Estimates for ideal, clean interfaces

NiAs(10-10) [P6_3/mmc]/NiAl(110) [Pm-3m] by surrogate r²SCAN+rVV10 -> work of separation 1.8 J/m²
Pd2Ge(10-10) [P-62m]/ScNbO4(11-1) [P2/c] by surrogate r²SCAN+rVV10 (remark: this method failed a lab check: work of separation) -> work of separation 0.9 J/m²